Approximate values from a learned model for known or invented materials (not calculations)

With ML-r²SCAN, we obtain for tetragonal WSeO<sub>6</sub> in No. 130 a m<sub>h</sub>* of 2.9 m0. With ML-r²SCAN+rVV10, we obtain for monoclinic Tl<sub>3</sub>CeBr<sub>7</sub> in No. 8 a m<sub>h</sub>* of 2.0 m0. Calculations on monoclinic C<sub>8</sub>H<sub>20</sub>N<sub>2</sub>O<sub>10</sub> in No. 14 with ML-r²SCAN yield a m<sub>h</sub>* of 14 m0. Calculations on Ba3PbSn2O9 in P-3m1 with ML-r²SCAN yield a m<sub>h</sub>* of 2.2 m0. With ML-r²SCAN, we obtain for hexagonal Cs<sub>3</sub>Ba<sub>4</sub>(CO<sub>3</sub>)<sub>3</sub>F<sub>5</sub> in No. 186 a m<sub>h</sub>* of 14 m0. Calculations on Fr6K5Ca2Cd2In3Br28 in P-1 with ML-r²SCAN+rVV10 yield a m<sub>h</sub>* of 7 m0. With ML-r²SCAN+rVV10, we obtain for tetragonal NpP<sub>2</sub>S<sub>6</sub> in No. 84 a m<sub>h</sub>* of 3.1 m0. Calculations on Rb3HSe2O8 in C2/c with ML-r²SCAN yield a m<sub>h</sub>* of 17 m0.